At the ML-r2SCAN+D3 level, glassy Ga9Si12S79 (remark: a learned potential made the glass) shows a predicted electronic gap not counting tail states of 2.10 eV.
According to ML-r2SCAN+rVV10, glassy (ZnO)0.64(ZrO2)0.36 (remark: a learned potential made the glass) has a mass density ρm of 5.53 g/cm^3.